amorphous B-Al-O (cation ratio B:Al = 75:25)
functional: ML-r2SCAN+rVV10
remark: a learned potential made the glass
ρ: 2.08 g/cc

Nb5H4S2 in I4/mmm, (001) surface
functional: ML-r2SCAN
γ_surf: 0.37 J/m²

SrMgSi4NiRu3 in P4/mmm
functional: ML-r2SCAN
shear modulus G: 76 GPa

Ge0.65625Si0.34375–Ge0.28125Si0.71875 heterointerface grown on Si(001)
functional: ML-HSE06 with spin–orbit coupling
remark: this method failed a lab check
conduction band offset (Si0.71875Ge0.28125 relative to Si0.34375Ge0.65625): -0.14 eV